Surrogate-model predictions

Task: estimate the ML-estimated r²SCAN+rVV10 result for a film of Pt2Si3(0001) on Pb(100).
Answer: work of separation 1.56 J/m²

Task: estimate the ML-estimated r²SCAN+rVV10 result for a film of PrPt2(110) on Cu3NbS4(110) (remark: this method failed a lab check: work of separation).
Answer: work of separation 1.79 J/m²

Task: estimate the ML-estimated r²SCAN+rVV10 result for Pm-3m BaMoO3(100) on I-42d MgGeAs2(001) (remark: this method failed a lab check: work of separation).
Answer: work of separation 1.71 J/m²

Q: What does ML-estimated r²SCAN+rVV10 give for a film of TiGa3(101) on bcc W(110)?
A: The work of separation is 4.04 J/m².